Predictions of a model fitted to DFT for materials that may not exist (not simulated directly):

When palladium silicide on a gallium arsenide (100) substrate is calculated with ML-r²SCAN, the interfacial energy γ is 1.05 J m-2.
When RhAlLa<sub>2</sub>O<sub>6</sub> (R-3c) is calculated with ML-r²SCAN, the static k value is 24.0.
When TaRePtZn (F-43m) is calculated with ML-r²SCAN, the E<sub>f</sub> is -0.30 eV/atom.
We ran ML-r2SCAN with HSE06 band edges on V on Li's site in Li2MgBr4 (Cmmm) (remark: further charges may be stable) and found that its (−/0) thermodynamic transition level above the valence band edge is 5.39 eV.
We ran ML-r2SCAN+rVV10 on Sr<sub>2</sub>SBr<sub>2</sub> (P-1) and found that its mean κ<sub>lat</sub> at 300 K with no phonon–isotope scattering (r2SCAN phonon BTE) is 1.40 W/m-K.
When a cubic indium phosphide (100)/hexagonal molybdenum disulfide (0001) stack is calculated with ML-r2SCAN+rVV10 (remark: this method failed a lab check), the W<sub>sep</sub> is 0.35 J m-2.
When Rb2BaSiO4 (P213) is calculated with ML-PBE0, the E<sub>f</sub> is -2.47 eV/atom.
We ran ML-r2SCAN+rVV10 with HSE06 band edges on P63/mmc Os(10-10) on F-43m AlP(110) (remark: this method failed a lab check) and found that its electron barrier height is 0.59 eV.
We ran ML-HSE06 on a learned potential's paths on interstitial sulfur (S<sub>i</sub>) diffusion in ZrAg<sub>4</sub>S<sub>4</sub> (I-42m) (ion charge: 2, path: the easiest) and found that its activation barrier for hopping is 0.52 eV.
We ran ML-HSE on Ba<sub>5</sub>P<sub>2</sub>O<sub>2</sub> (Ima2) and found that its optical dielectric constant is 5.75.
We ran ML-r2SCAN+rVV10 on Ca<sub>5</sub>RaTe<sub>6</sub> (C2/m) and found that its effective mass of electrons is 0.38 m_e.
When YAu on an aluminum nitride (0001) substrate is calculated with ML-r²SCAN, the interfacial energy γ is 1.32 J m-2.
When V<sub>5</sub>MnCl<sub>12</sub> (C2/m) (at 300 kelvin) is calculated with ML-r2SCAN+U+rVV10, the isotope-pure lattice thermal conductivity (LTC) is 4.2 W/m-K.
We ran ML-r²SCAN on Sn/Y site exchange in SnY (Cmcm) (charge: 0) and found that its antisite pair formation energy (nearby sites) is 4.21 eV.
When MgSiO<sub>3</sub> (R-3) is calculated with ML-r2SCAN, quasi-harmonic to first order, the mean linear thermal expansion coefficient at 300 K from r2SCAN is 7.0 ×10⁻⁶ K⁻¹.
We ran ML-r²SCAN on the (20-21) surface of Zn2Sc2O5 (P63/mmc) and found that its surface energy is 1.17 J m-2.
We ran ML-GGA-PBEsol on the (102) surface of Ta4ZnMo (P4/mcc) and found that its workfunction is 4.19 eV.
We ran an ML model of a dielectric-dependent hybrid + SOC on the La<sub>0.5</sub>Bi<sub>0.5</sub>Ga<sub>0.75</sub>Sc<sub>0.25</sub>O<sub>3</sub>/Ba<sub>0.5</sub>Ca<sub>0.5</sub>TiO<sub>3</sub> interface, strained to Ba<sub>0.5</sub>Sr<sub>0.5</sub>TiO<sub>3</sub> (001) (remark: this method failed a lab check) and found that its hole barrier from La<sub>0.5</sub>Bi<sub>0.5</sub>Ga<sub>0.75</sub>Sc<sub>0.25</sub>O<sub>3</sub> into Ba<sub>0.5</sub>Ca<sub>0.5</sub>TiO<sub>3</sub> is 0.59 eV.
We ran ML-r²SCAN on Ti<sub>2</sub>TaGa<sub>3</sub>Ba<sub>3</sub>O<sub>14</sub> (P321) and found that its mean κ<sub>lat</sub> at 300 K with no phonon–isotope scattering (r2SCAN phonon BTE) is 2.81 W/m-K.
We ran ML-r2SCAN with HSE06's shift on melt-quenched amorphous Se<sub>0.66</sub>In<sub>0.21</sub>Ge<sub>0.13</sub> (remark: a learned potential made the glass; this method failed a lab check) and found that its estimated optical band gap E<sub>g</sub> from the Tauc plot is 1.52 eV.
When melt-quenched amorphous silicon lanthanum yttrium oxynitride (Si<sub>0.63</sub>La<sub>0.19</sub>Y<sub>0.18</sub>O<sub>1.412</sub>N<sub>0.269</sub>) is calculated with ML-r²SCAN (remark: a learned potential made the glass), the estimated band gap including tail states is 3.72 eV.
When melt-quenched amorphous Hf<sub>0.75</sub>Mg<sub>0.15</sub>Ti<sub>0.1</sub>O<sub>1.85</sub> is calculated with ML-r2SCAN+rVV10 (remark: a learned potential made the glass), the formation energy is -3.61 eV/atom.
When melt-quenched amorphous Hf<sub>0.83</sub>Y<sub>0.14</sub>Si<sub>0.03</sub>O<sub>x</sub> is calculated with ML-r²SCAN (remark: a learned potential made the glass), the ε(0) is 18.7.
We ran ML-r2SCAN+U on Ca<sub>2</sub>Ni<sub>2</sub>ClF<sub>7</sub> (P4/nnc) (at 300 kelvin) and found that its isotope-pure lattice thermal conductivity (LTC) is 3.13 W/m-K.
When amorphous Zr64Nb36 oxide is calculated with ML-r2SCAN+rVV10 (remark: a learned potential made the glass), the formation energy is -3.35 eV/atom.
We ran ML-r2SCAN+rVV10 with HSE06 band edges on bismuth (0001) on top of thortveitite-type scandium disilicate (110) and found that its electron barrier height is 2.08 eV.
When a dilute La solute in Au (Fm-3m) is calculated with ML-r²SCAN, the E<sub>sol</sub> relative to the pure solute element is -2.16 eV.
We ran ML-r2SCAN+rVV10 on C<sub>14</sub>H<sub>20</sub>N<sub>4</sub>S (P2<sub>1</sub>) and found that its E<sub>f</sub> is -0.06 eV/atom.
When ReHfO<sub>4</sub> (I4<sub>1</sub>md) is calculated with ML-PBE0 (remark: without LO-TO splitting), the ω<sub>max</sub>(Γ) is 833 1/cm.
When the largely disordered Ta<sub>3</sub>Be/a-Al<sub>2</sub>O<sub>3</sub> interface is calculated with ML-r²SCAN (remark: a learned potential made the glass), the unrelaxed W<sub>sep</sub> is 3.63 J m-2.
We ran ML-r²SCAN on a (0001) slab of Hf<sub>3</sub>Os (P6<sub>3</sub>/mmc) and found that its workfunction is 4.05 eV.
We ran ML-r2SCAN+rVV10 on R-3m Bi4Se3(0001) on Im-3m W(110), fit 4 (remark: this method failed a lab check) and found that its W<sub>sep</sub> is 2.29 J m-2.